Predictions of a model fitted to DFT for real and hypothetical materials (not calculations):

* amorphous SiO2/HfO2 with an oxide layer of 75% Y and 25% Pr: ML-r²SCAN (remark: a learned potential made the glass; this method failed a lab check; the HfO2 is largely crystalline) threshold voltage shift ΔV_th -0.457 V
* amorphous SiO2/HfO2 with an oxide layer of 75% Sr and 25% V: ML-r²SCAN (remark: a learned potential made the glass; this method failed a lab check; the HfO2 is largely crystalline) threshold voltage shift ΔV_th -0.917 V
* amorphous SiO2/HfO2 with a mixed-oxide dipole layer (75% Ge, 25% Be): ML-r²SCAN (remark: a learned potential made the glass; this method failed a lab check; the HfO2 is largely crystalline) threshold voltage shift ΔV_th 0.012 V
* amorphous SiO2/HfO2 with a mixed-oxide dipole layer (75% Zr, 25% La): ML-r²SCAN (remark: a learned potential made the glass; this method failed a lab check; the HfO2 is largely crystalline) threshold voltage shift ΔV_th -0.257 V
* amorphous SiO2/HfO2 with a mixed-oxide dipole layer (75% V, 25% Pa): ML-r²SCAN (remark: a learned potential made the glass; this method failed a lab check; the HfO2 is largely crystalline) threshold voltage shift ΔV_th -0.247 V
* amorphous SiO2/HfO2 with a mixed-oxide dipole layer (75% Ba, 25% Zr): ML-r²SCAN (remark: a learned potential made the glass; this method failed a lab check; the HfO2 is largely crystalline) threshold voltage shift ΔV_th -1.134 V
* amorphous SiO2/HfO2 with a mixed-oxide dipole layer (75% V, 25% W): ML-r²SCAN (remark: a learned potential made the glass; this method failed a lab check; the HfO2 is largely crystalline) threshold voltage shift ΔV_th -0.221 V
* amorphous SiO2/HfO2 with a mixed-oxide dipole layer (75% Na, 25% Nd): ML-r²SCAN (remark: a learned potential made the glass; this method failed a lab check; the HfO2 is largely crystalline) threshold voltage shift ΔV_th -1.378 V
* amorphous SiO2/HfO2 with a mixed-oxide dipole layer (75% Yb, 25% V): ML-r²SCAN (remark: a learned potential made the glass; this method failed a lab check; the HfO2 is largely crystalline) threshold voltage shift ΔV_th -0.156 V
* amorphous SiO2/HfO2 with an oxide layer of 75% Ti and 25% Ga: ML-r²SCAN (remark: a learned potential made the glass; this method failed a lab check; the HfO2 is largely crystalline) threshold voltage shift ΔV_th -0.010 V
* amorphous SiO2/HfO2 with a mixed-oxide dipole layer (75% Gd, 25% Na): ML-r²SCAN (remark: a learned potential made the glass; this method failed a lab check; the HfO2 is largely crystalline) threshold voltage shift ΔV_th -0.849 V
* amorphous SiO2/HfO2 with an oxide layer of 50% W and 50% In, at 3.6×10¹⁴ cations/cm²: ML-r²SCAN (remark: a learned potential made the glass; this method failed a lab check; the HfO2 is largely crystalline) threshold voltage shift ΔV_th -0.194 V
* amorphous SiO2/HfO2 with a mixed-oxide dipole layer (50% B, 50% P): ML-r²SCAN (remark: a learned potential made the glass; this method failed a lab check; the HfO2 is largely crystalline) threshold voltage shift ΔV_th -0.355 V
* amorphous SiO2/HfO2 with a mixed-oxide dipole layer (75% Sn, 25% C): ML-r²SCAN (remark: a learned potential made the glass; this method failed a lab check; the HfO2 is largely crystalline) threshold voltage shift ΔV_th -0.082 V
* amorphous SiO2/HfO2 with a mixed-oxide dipole layer (75% In, 25% Ce): ML-r²SCAN (remark: a learned potential made the glass; this method failed a lab check; the HfO2 is largely crystalline) threshold voltage shift ΔV_th -0.244 V
* amorphous SiO2/HfO2 with a mixed-oxide dipole layer (75% Ho, 25% V): ML-r²SCAN (remark: a learned potential made the glass; this method failed a lab check; the HfO2 is largely crystalline) threshold voltage shift ΔV_th -0.262 V